ML-r2SCAN gives amorphous Ta–Ag–Te–Se (27 at.% Ta, 18 at.% Ag, 25 at.% Te and 30 at.% Se) (remark: a learned potential made the glass) a static k value of 21.
ML-r2SCAN predicts that amorphous Zr0.74Nb0.26Ox (remark: a learned potential made the glass) has a static k value of 24.